Machine-learning estimates, not calculations

ML-estimated r²SCAN+rVV10 run on BaHfN2 (001)/GaSb (100) finished: work of separation = 1.35 J/m²
ML-estimated r²SCAN+rVV10 run on Hf3AlN (001)/hexagonal La (0001) finished: work of separation = 2.36 J/m²
ML-estimated r²SCAN+rVV10 run on Zr(0001) on BaWO4(101) (scheelite structure) (remark: this method failed a lab check: a work of adhesion's change between two substrates) finished: work of separation = 1.01 J/m²
ML-estimated r²SCAN+rVV10 run on Imm2 Cu2GeTe3(010) on Fm-3m Li2Se(111) (remark: this method failed a lab check: work of separation) finished: work of separation = 0.28 J/m²
ML-estimated r²SCAN+rVV10 run on ZrW2 (110)/Ni3Se2 (01-12) finished: work of separation = 3.27 J/m²
ML-estimated r²SCAN+rVV10 run on AuZn (110)/FeNi3 (110) finished: work of separation = 3.32 J/m²
ML-estimated r²SCAN+rVV10 run on R-3m B6P(10-11) on Fm-3m K2Pt(110) finished: work of separation = 2.12 J/m²
ML-estimated r²SCAN+rVV10 run on Ba2ZnO3 (010)/BaZrO3 (110) finished: work of separation = 1.05 J/m²